Machine-learning estimates, not calculations

crystal; functional; remark; ideal work of separation [J/m2]
P-6m2 TaN(11-20) on R-3m Bi2Te2Se(0001); ML-estimated r²SCAN+rVV10; this method failed a lab check: work of separation; 1.4
I4/mcm CsN3(110) on Fm-3m Li2Te(111); ML-estimated r²SCAN+rVV10; -; 0.3
I-4 ZnIn2Se4(100) on P-4m2 AlInP2(100) [zincblende (110)]; ML-estimated r²SCAN+rVV10; -; 0.7
Fm-3m Pd(111) on I4/mcm CuAl2(211); ML-estimated r²SCAN+rVV10; -; 4.4
thorium(100)/chromium aluminum carbide (0001); ML-estimated r²SCAN+rVV10; -; 3.4
magnesium(0001)/Si3Ge(112) [diamond structure (110)]; ML-estimated r²SCAN+rVV10; this method failed a lab check: work of separation; 1.9
Pm-3m TmMg(100) on I4/mcm W2B(101); ML-estimated r²SCAN+rVV10; -; 3.8
Im-3m W(111) on Pm-3m TiTc(111); ML-estimated r²SCAN+rVV10; -; 8.3
NbIr3(111)/TiIr3(110); ML-estimated r²SCAN+rVV10; -; 5
Co2AlSi2(01-11)/hexagonal lanthanum(0001); ML-estimated r²SCAN+rVV10; -; 2.7
boron subarsenide (0001)/hexagonal gallium nitride (0001)B; ML-estimated r²SCAN+rVV10; -; 4.2
V3Sb(110)/bismuth ferrite (11-20); ML-estimated r²SCAN+rVV10; this method failed a lab check: work of separation; 4.5